Rough figures, taken from calculations and perturbed at random

Q: What does approximate hybrid DFT (HSE06) give for Ge on Si's site next to a vacancy of Si in alpha-quartz SiO2 (P3221) (remark: Ge_Si–v_Si(-1) may not be converged; Ge_Si–v_Si(-2) can rearrange into a lower defect; Ge_Si–v_Si(-2) may not be converged; Ge_Si–v_Si can rearrange into a lower defect)?
A: The transition level above valence band (-1/-2) is 4.39 eV.

Task: estimate the approximate hybrid DFT (HSE06) result for the La_Al–Ga_Al pair in α-Al₂O₃.
Answer: transition level above valence band (+1/0) 0.79 eV